Predictions of a model fitted to DFT for real and hypothetical materials:

[ML-r²SCAN+rVV10 and r²SCAN] ordered ZnSe₀.₅S₀.₅ [I4̄2d, No. 122]: max. longitudinal piezo voltage constant g = 6 mV m/N
[ML-r2SCAN] strontium hydroxide chloride (Sr(OH)Cl) [P6₃mc, No. 186]: max. longitudinal piezo voltage constant g = 199 mV m/N
[ML-r2SCAN] KCu₂Si₂Ag₃Se₄S₄ [C2, No. 5]: max. longitudinal piezo voltage constant g = 102 mV m/N
[ML-r2SCAN] MnSn₃O₈ [P1, No. 1]: max. longitudinal piezo voltage constant g = 13 mV m/N